A fitted model's guesses for known or invented materials (not calculations):

ML-r2SCAN+rVV10 predicts that the (10-1) surface of K3ScTe3 (C2/m) has an ionization potential (IP) of 4.33 eV.
ML-r2SCAN with HSE06 band edges gives NbO on InGaP2(110) (remark: this method failed a lab check) an n-type Schottky barrier of 0.87 eV.
ML-r2SCAN+rVV10 gives Tl2In2HS3Cl3 (P21212) a hole effective mass of 1.99 mₑ.
ML-r2SCAN gives AlBiO3 (Pnma, No. 62) (for T = 300 K) a lattice contribution to thermal conductivity in the isotopically pure limit of 3.6 W/(m K).
ML-PBEsol predicts that SnNbSb (R-3m, No. 166) has an enthalpy of formation of -0.18 eV/atom.
ML-r2SCAN gives MgIn2Se4 (I-4c2) (at 300 K) a lattice contribution to thermal conductivity in the isotopically pure limit of 5.5 W/(m K).
ML-HSE06 with spin–orbit coupling predicts that Zn0.1875Cd0.8125Se/InAs0.6875P0.3125 on Zn0.125Cd0.875Se(001) (remark: this method failed a lab check) has a barrier height for holes going from Zn0.1875Cd0.8125Se to InAs0.6875P0.3125 of -0.67 eV.
ML-r2SCAN+rVV10 gives VCu3S4 (P3m1, No. 156) a shear modulus of 25.3 GPa.